Estimates, from a fitted model

Each compound, then its ML-estimated band-gap energy [eV]
MgGeAs2 = 1.5
GdIn9Ag10Sn3Se26 = 1.3
Sm2NiO4 = 3.4
NdH24C4Cl0.6I2.4N8O8 = 4.3
CsTaO3 = 3.9
monoclinic Nd3Si2Se8Br (C2/c) = 2.1
Nd0.3Dy1.7Mn2O7 = 1.8
CdTe0.92S0.08Sb0.01 = 1.4